# Neural-network predictions for possibly hypothetical materials (not first-principles results)

[ML-r2SCAN+rVV10] C16H18N4Na2O12Mn2 in P-1, #2: C11 = 40 GPa
[ML-r²SCAN] La2YZn6Ni3 in P21/m: C11 = 126 GPa
[ML-r²SCAN] NiCuV12Hf2 in P-6m2, #187: C11 = 240 GPa
[ML-r2SCAN+rVV10] Ba9Nb3Zn12P4Au12 in Pm: C11 = 92 GPa